Surrogate-model predictions

Formula; Functional; Remark; Interface separation energy [J/m2]
Fm-3m Au(100) on Fm-3m Fe3Al(100); ML-predicted r²SCAN+rVV10; -; 3.92
scandium dodecaboride (111) on top of RbLaSe₂(0001); ML-predicted r²SCAN+rVV10; this method failed a lab check: work of separation; 0.51